Na$_2$CsPSe$_4$ in P$\bar{4}$2$_1$c, tetragonal by ML-r2SCAN+rVV10 → hole mass parallel to the c-axis 2.40 m0
Ra$_{10}$P$_6$O$_{24}$S in P$\bar{3}$, trigonal by ML-r²SCAN → estimated minimum vertical band gap in the presence of SOC 3.31 eV
Zn$_4$Tm$_4$Er$_4$Ba$_5$O$_{21}$ in P$\bar{1}$, triclinic by ML-r²SCAN → frequency of the highest longitudinal optical (LO) mode at the Γ point 654 cm^-1
AsCrS$_3$ in P2$_1$/m, monoclinic by ML-r2SCAN+rVV10 shifted to the HSE06 gap → ideal solar cell efficiency η (thickness L = 0.5 μm, direct absorption) 22.1 %
Au$_{28}$Pt$_6$Bi$_3$Ga$_{11}$Zn$_4$ in Amm2, orthorhombic by ML-r²SCAN → cohesion energy calculated with SO coupling 3.51 eV per atom
MgSrAsPO$_7$ in P2$_1$/c, monoclinic, T = 300 K by ML-r²SCAN → κ$_L$ at 100 nm grain size 1.49 W/m·K
ZrSr$_2$PO$_6$ in P$\bar{1}$, triclinic by ML-r2SCAN+U → Debye temperature from the first moment of the phonon density of states 697 K
SrBi$_4$Te$_7$ in P2$_1$2$_1$2$_1$, orthorhombic by ML-r2SCAN+rVV10 and r2SCAN → stabilisation energy of the hole polaron 10.0 meV